Estimates, from a fitted model

# ML-estimated Debye temperature [K]; ML-estimated total thermal conductivity [W m⁻¹ K⁻¹]; ML-estimated bulk modulus B [GPa]
Se₂SiTa is 237 8.6 68
FeMo is 427 17.5 246
Fe3Si0.3P0.7 is 438 8.8 165
HfSi1.9Al0.1 is 451 16.6 140
CoGeTa is 407 7.9 207
O₆PScSr₂ is 594 4.55 168
NiErIn is 246 14.0 92
NdRhSb₂ is 250 11.1 94